ML-r2SCAN+rVV10 predicts that La6H14PdV4O12 (P-1) has a gap slope with pressure of -9 meV/GPa.

ML-r2SCAN+U predicts that monoclinic SrGa2O6 (#12) has a gap slope with pressure of 25 meV/GPa.

ML-r²SCAN gives monoclinic ScZn2CdAgTe5 (#6) a gap slope with pressure of -15 meV/GPa.

ML-r²SCAN gives hexagonal Sn3BN3 (#176) a gap slope with pressure of -106 meV/GPa.